Machine-learning estimates, not calculations

When P63/mmc WB2(10-12) on Cmcm NiB(010) is calculated with ML-estimated r²SCAN+rVV10, the interface separation energy is 3.65 J/m².
When hexagonal BeO(11-20) deposited on antiperovskite Na<sub>3</sub>OCl(100) is calculated with ML-estimated r²SCAN+rVV10, the interface separation energy is 1.5 J/m².
We ran ML-estimated r²SCAN+rVV10 on Pnma IrGe(011) on Fm-3m LiF(100) (remark: this method failed a lab check: work of separation) and found that its interface separation energy is 0.39 J/m².
When Pt(111) on YSi(010) (CrB structure) is calculated with ML-estimated r²SCAN+rVV10 (remark: this method has passed no lab check, and failed one on pairs that react), the work of interfacial separation per unit area is 3.87 J/m².
When fcc Cu(111) deposited on orthorhombic Ag<sub>3</sub>PSe<sub>4</sub>(110) is calculated with ML-estimated r²SCAN+rVV10 (remark: this method failed a lab check: work of separation), the interface separation energy is 1.33 J/m².
When Os(0001) deposited on Al-terminated AlB<sub>2</sub>(0001) is calculated with ML-estimated r²SCAN+rVV10 (remark: this method has passed no lab check, and failed one on pairs that react), the work of interfacial separation per unit area is 4.27 J/m².
When rhombohedral LaAlO<sub>3</sub>(0001) deposited on cubic ZnS(110) is calculated with ML-estimated r²SCAN+rVV10, the interface separation energy is 0.85 J/m².
We ran ML-estimated r²SCAN+rVV10 on P6/mmm SrAg5(0001) on P63mc MoN(11-20) and found that its interface separation energy is 2.53 J/m².
We ran ML-estimated r²SCAN+rVV10 on tetragonal FePt(001) deposited on rhombohedral KNdS<sub>2</sub>(0001) (remark: this method failed a lab check: work of separation) and found that its interface separation energy is 0.46 J/m².
When monoclinic Ni<sub>5</sub>Ge<sub>3</sub>(110) deposited on CsCl-type SmRh(100) is calculated with ML-estimated r²SCAN+rVV10, the interface separation energy is 3.8 J/m².
We ran ML-estimated r²SCAN+rVV10 on hexagonal Ti(10-11) deposited on fcc Al(100) and found that its interface separation energy is 3.99 J/m².
We ran ML-estimated r²SCAN+rVV10 on cubic ThN(100) deposited on cubic ZrN(100) and found that its interface separation energy is 1.45 J/m².
When hexagonal NbN(10-10) deposited on orthorhombic BaPbO<sub>3</sub>(121) is calculated with ML-estimated r²SCAN+rVV10 (remark: this method failed a lab check: work of separation), the interface separation energy is 1.98 J/m².
We ran ML-estimated r²SCAN+rVV10 on oP<sub>10</sub>-CrB<sub>4</sub>(100) deposited on tetragonal Zr<sub>2</sub>Ni(101) and found that its interface separation energy is 5.18 J/m².
When cubic TiC(100) deposited on bcc Nb(110) is calculated with ML-estimated r²SCAN+rVV10, the interface separation energy is 3.88 J/m².
We ran ML-estimated r²SCAN+rVV10 on hexagonal Ta<sub>2</sub>AlC(0001) deposited on hexagonal WC(10-11) and found that its interface separation energy is 5.66 J/m².
When Fm-3m Cu(100) on F-43m InSb(110) is calculated with ML-estimated r²SCAN+rVV10 (remark: this method failed a lab check: work of separation), the interface separation energy is 1.54 J/m².
When cubic LaZn(110) deposited on cubic HfPdSn(110) is calculated with ML-estimated r²SCAN+rVV10 (remark: this method failed a lab check: work of separation), the interface separation energy is 2.63 J/m².
We ran ML-estimated r²SCAN+rVV10 on L12 ThRh<sub>3</sub>(110) deposited on B2 PrMg(100) and found that its interface separation energy is 4.12 J/m².
When Mo(110) deposited on CaSnO<sub>3</sub>(001) is calculated with ML-estimated r²SCAN+rVV10 (remark: this method failed a lab check: a work of adhesion's change between two substrates), the work of interfacial separation per unit area is 3.47 J/m².
When rutile IrO<sub>2</sub>(101) deposited on β-Ta<sub>2</sub>N(0001) is calculated with ML-estimated r²SCAN+rVV10, the interface separation energy is 6.3 J/m².
We ran ML-estimated r²SCAN+rVV10 on fcc Ag(100) deposited on fluorite-type NiSi<sub>2</sub>(111) and found that its interface separation energy is 2 J/m².
When CsCl-type NdCd(100) deposited on orthorhombic PtSi(011) is calculated with ML-estimated r²SCAN+rVV10, the interface separation energy is 3.18 J/m².
We ran ML-estimated r²SCAN+rVV10 on tetragonal TiGa<sub>3</sub>(001) deposited on orthorhombic PtGe(001) and found that its interface separation energy is 2.47 J/m².
We ran ML-estimated r²SCAN+rVV10 on tetragonal TiAl(001) deposited on hexagonal LaBr<sub>3</sub>(10-10) (remark: this method failed a lab check: work of separation) and found that its interface separation energy is 0.81 J/m².
When RuAl(110) on Si3N4(0001) (β-silicon nitride structure) is calculated with ML-estimated r²SCAN+rVV10 (remark: this method failed its lab check), the work of interfacial separation per unit area is 2.54 J/m².
We ran ML-estimated r²SCAN+rVV10 on L21 Co<sub>2</sub>MnAl(110) deposited on cubic CdS(110) (remark: this method failed a lab check: work of separation) and found that its interface separation energy is 1.64 J/m².
When NaTl-type LiGa(100) deposited on cubic CdS(100) is calculated with ML-estimated r²SCAN+rVV10 (remark: this method failed a lab check: work of separation), the interface separation energy is 1.48 J/m².
We ran ML-estimated r²SCAN+rVV10 on cubic Ca(100) deposited on tetragonal LaOCl(001) (remark: this method failed a lab check: work of separation) and found that its interface separation energy is 0.47 J/m².
We ran ML-estimated r²SCAN+rVV10 on cubic ScPd<sub>3</sub>(110) deposited on 1T'-MoTe<sub>2</sub>(001) and found that its interface separation energy is 1.54 J/m².
When cubic ScAl<sub>3</sub>(111) deposited on TaN(10-10) [P-62m] is calculated with ML-estimated r²SCAN+rVV10, the interface separation energy is 4.01 J/m².
When R-3m CdCN2(01-12) on P63/mmc BN(0001) is calculated with ML-estimated r²SCAN+rVV10, the interface separation energy is 0.38 J/m².